Output of a DFT surrogate for possibly hypothetical materials (not calculations).

ML-r2SCAN+rVV10 gives amorphous 25.6In<sub>2</sub>O<sub>3</sub>–24.8Ga<sub>2</sub>O<sub>3</sub>–49.6ZnO (mol%) (remark: a learned potential made the glass) a ρ of 5.96 g/cm^3.
ML-r2SCAN+rVV10 gives amorphous Ge<sub>10</sub>S<sub>74</sub>Se<sub>16</sub> (remark: a learned potential made the glass) a ρ of 2.56 g/cm^3.
ML-r2SCAN+rVV10 gives amorphous 47.2Al<sub>2</sub>O<sub>3</sub>–37.4TiO<sub>2</sub>–15.4Bi<sub>2</sub>O<sub>3</sub> (mol%) (remark: a learned potential made the glass) a ρ of 4.76 g/cm^3.
ML-r2SCAN+rVV10 gives amorphous Si<sub>0.73</sub>Al<sub>0.27</sub>O<sub>0.445</sub>N<sub>0.946</sub> (remark: a learned potential made the glass) a ρ of 2.96 g/cm^3.
ML-r2SCAN predicts that amorphous Zr54B23Ta13Ni10 (remark: a learned potential made the glass) has a ρ of 7.80 g/cm^3.
ML-r2SCAN+rVV10 gives amorphous 69.8TiO<sub>2</sub>–16.3Ga<sub>2</sub>O<sub>3</sub>–14WO<sub>3</sub> (mol%) (remark: a learned potential made the glass) a ρ of 4.65 g/cm^3.
ML-r2SCAN+rVV10 predicts that amorphous Zr<sub>0.63</sub>Hf<sub>0.37</sub>O<sub>1.042</sub>N<sub>0.639</sub> (remark: a learned potential made the glass) has a ρ of 7.21 g/cm^3.
ML-r2SCAN+rVV10 gives amorphous 92SnO<sub>2</sub>–8SiO<sub>2</sub> (mol%) (remark: a learned potential made the glass) a ρ of 6.23 g/cm^3.